At the ML-DFT-r2SCAN level, Hf5Zr10Ti3C12N6 (P2/m) shows a predicted band gap of 0.00 eV.

According to ML-DFT-r2SCAN, Mo2Mn4Zn5Al2B2 (No. 65) has a shear modulus of 78 GPa.

At the ML-r2SCAN with HSE06's shift level, amorphous Si92La8 oxynitride with 66% N (remark: a learned potential made the glass; this method failed a lab check) shows a predicted Tauc gap of 4.77 eV.

At the ML-r2SCAN+rVV10 with HSE06 band edges level, an arsenic monovacancy in CoAsO4 (No. 12) (remark: further charges may be stable) shows a transition level above valence band (0/-1) of 2.05 eV.

According to ML-r2SCAN+rVV10, KRbIr2Pb2Cl12 (No. 163) has a hole mass of 8.6 m_e.

According to ML-r2SCAN+rVV10, S and Se on each other's sites in As8Se9S3 (P-1) (charge: 0) has an energy to exchange two nearby atoms of -0.02 eV.

At the ML-DFT-r2SCAN level, InAlSnO4 (No. 12) shows a mean lattice thermal conductivity with one isotope of each element at 300 K by the Boltzmann equation in r2SCAN of 4.9 W/(m K).

According to ML-r2SCAN+rVV10, the (01-12) surface of Au4B (R-3m) has a work function of 5.18 eV.